Estimates, from a fitted model

Columns: ML-estimated band gap [eV]; ML-estimated shear modulus [GPa]; ML-estimated Young's modulus [GPa]; ML-estimated energy of formation [eV per atom]; ML-estimated Debye temperature [kelvins]
ZrCd0.119Fe0.051Se2 (P-3m1) | 0.9 22.8 57 -1.4 220
LiH4SBrO5 | 6.6 11.0 27.4 -1.4 300
NaInSe0.3S1.7 | 2.8 24.8 62 -1.1 280
K4GeTi4S12 | 1.2 14.6 37.1 -1.4 250
Sr3SbN0.8648Br0.0552O0.06 | 1.2 38.0 89 -1.2 290
Nd0.03Tm0.97N | 1.8 132 312 -2.0 480
hexagonal Al0.95In0.05N (No. 186) | 5.4 122 300 -1.6 880
Al2Sm3RbS8 | 2.8 24.7 62 -2.0 260